Machine-learning estimates for known or invented materials (not calculations):

| crystal | theory | interface energy [J/m²] |
|---|---|---|
| LaS–GaN (0001) interface | ML-r2SCAN meta-GGA | 1.42 |
| TiSe–6H-SiC (0001) interface | ML-r2SCAN meta-GGA | 1.96 |
| ReSi–AlP (001) interface | ML-r2SCAN meta-GGA | 1.65 |
| TiRu–InAs (110) interface | ML-r2SCAN meta-GGA | 0.94 |
| PdCoO2–Si (001) interface, with C segregated at the interface | ML-r2SCAN meta-GGA | -3.97 |
| Y3Si5–AlN (10-10) interface | ML-r2SCAN meta-GGA | 1.46 |
| AuPb2–GaN (0001) interface | ML-r2SCAN meta-GGA | 1.49 |
| α-FeSi2 on CdTe(001) | ML-r2SCAN meta-GGA | 1.79 |